# ML estimates (not calculations)

When Sr6In7 [R-3m] is calculated with ML-r2SCAN, the Debye temperature is 203 K.
When ScF2Cu [I4/mmm, no. 139] is calculated with ML-r2SCAN, the Debye temperature is 279 K.
When LaMgGa3 [Cmcm, no. 63] is calculated with ML-r2SCAN, the Debye temperature is 333 K.
When ZnAlON [Pmc21, no. 26] is calculated with ML-r2SCAN, the Debye temperature is 620 K.
When BaBe2C2O7 [Pmn21, no. 31] is calculated with ML-r2SCAN, the Debye temperature is 559 K.
We ran ML-r2SCAN on ScCu9Al2 [P4/mmm, no. 123] and found that its Debye temperature is 367 K.
When Ta2WAg [P4/mmm, no. 123] is calculated with ML-r2SCAN, the Debye temperature is 268 K.
When CoBi4 [Ia-3d, no. 230] is calculated with ML-r²SCAN+rVV10, the Debye temperature is 138 K.
We ran ML-r2SCAN on Sr2RhPtZn [Imm2, no. 44] and found that its Debye temperature is 233 K.
When LaAg5Al7 [Imm2] is calculated with ML-r2SCAN, the Debye temperature is 375 K.
When Ca3Mn3Zn16Br [I4mm, no. 107] is calculated with ML-r2SCAN, the Debye temperature is 308 K.
We ran ML-r2SCAN on CaRhPdP2 [I-4m2, no. 119] and found that its Debye temperature is 362 K.
We ran ML-r2SCAN on Ti4FeZn [P4/mmm, no. 123] and found that its Debye temperature is 463 K.
We ran ML-r2SCAN on La6In2CP [Fm-3m, no. 225] and found that its Debye temperature is 258 K.
We ran ML-r2SCAN on Ba6Fe(PN2)2N3 [P21212, no. 18] and found that its Debye temperature is 271 K.
When LaRu5Al6 [Immm, no. 71] is calculated with ML-r2SCAN, the Debye temperature is 444 K.